{"formula": "Ca2CuSi2O7", "sg": "P-421m", "xc": "ML-hybrid DFT (HSE06)", "refractive index (RI)": 1.69}
{"formula": "Al4CuTi2", "sg": "No. 63", "xc": "ML-DFT (r2SCAN)", "single-crystal elastic constant C13 [GPa]": 75}
{"formula": "Ga4Pd2Ca3", "sg": "No. 12", "xc": "ML-DFT (r2SCAN)", "imaginary part of the interband dielectric function at 1 eV": 31.5}
{"formula": "Al2Ga2Yb", "sg": "No. 139", "xc": "ML-DFT (r2SCAN)", "real part of the dielectric function at 633 nm": 8.3}